At the ML-DFT-r2SCAN level, a-SiO₂/a-HfO₂ (oxide layer: 75% Pr + 25% Zr) (remark: a learned potential made the glass; this method failed a lab check; the HfO2 is largely crystalline) shows a Vt shift of -0.493 V.
At the ML-DFT-r2SCAN level, an amorphous SiO₂–HfO₂ dielectric stack whose Po–Ti–O interlayer contains 10.9×10¹⁴ cations per square centimetre (50% Po and 50% Ti) (remark: a learned potential made the glass; this method failed a lab check; the HfO2 is largely crystalline) shows a Vt shift of -0.741 V.